Within ML-r2SCAN, triclinic CoFeHg2Mg5S9 [P-1] is found to have an energy of formation of -1.04 eV per atom.
A K(Ba) center in triclinic Ag2BaS3SeSn [P1] was studied in ML-HSE06 (remark: further charges may be stable), where its transition level above valence band (0/-1) equals 0.03 eV.
a-Ge0.9Si0.1O2/1L-MoS2 was studied in ML-r²SCAN with hybrid band edges (remark: a learned potential made the glass; this method failed a lab check), where its electron barrier equals 0.99 eV.
amorphous tungsten aluminum oxynitride (Al/(W+Al) = 0.3, N/(N+O) = 0.59) was studied in ML-r²SCAN+rVV10 (remark: a learned potential made the glass), where its formation energy equals -1.49 eV/atom.
the K(110)/BaF2(111) interface was studied in ML-r²SCAN+rVV10 (remark: this method failed a lab check), where its work of separation equals 0.19 J/m².
Within ML-r2SCAN, Ba2Be4Te3O15 [P21/c] is found to have a mean electron mass of 0.66 electron masses.
Within ML-r²SCAN+rVV10, Nb(110) on TaN-ended TaN(0001) (ε-TaN structure) (remark: this method failed a lab check) is found to have a work of separation of 4.47 J/m².
Within ML-r2SCAN, NbW8Cd [C2/m] is found to have an energy of formation of 0.09 eV per atom.
Within ML-RPBE, a tetragonal Ca4Mg6P20Si5Sn5(100) slab [I-4] is found to have an adsorption energy of O by RPBE of -1.01 eV.
Within ML-RPBE, the (51-1) surface of Pd8Al2Sb [C2/m] is found to have an adsorption energy of H by RPBE of -0.28 eV.
Within ML-r2SCAN, a V(Si)× center in orthorhombic NdRe4Si2 [Pnnm] (Si-rich) is found to have a defect formation energy of 4.01 eV.
Within ML-r²SCAN with hybrid band edges, a-Dy0.8B0.2O1.5/4H-SiC (remark: a learned potential made the glass; this method failed a lab check; 4f levels left out) is found to have an electron barrier of 0.37 eV.
Within ML-r2SCAN, MgTiPd4Ga2 [P4/mmm] is found to have an estimated band gap of 0.00 eV.
Within ML-HSEsol, ZnAl3As3Te [Pmn21] is found to have an electronic permittivity of 8.3.
Within ML-r²SCAN+rVV10, tetragonal LiPd2ScTe2 [I-42d] (temperature: 300) is found to have a mean lattice thermal conductivity with one isotope of each element at 300 K by the Boltzmann equation in r2SCAN of 3.4 W/(m K).
Within ML-r2SCAN, tetragonal Pd7Sn2Zr [I4/mmm] is found to have a bulk modulus of 149 GPa.